Formula  Space group  Case  Theory  Remark  Result
AlRuO<sub>4</sub>  No. 14  (11-1) face  an ML model of the study of adsorption in HSE06 (starting from r2SCAN's structures)  -  HSE06 adsorption energy of CO -1.09 eV
MgS(100)/c-BN(110)  -  -  ML-r2SCAN+rVV10  this method failed a lab check  W<sub>sep</sub> 0.39 J/m²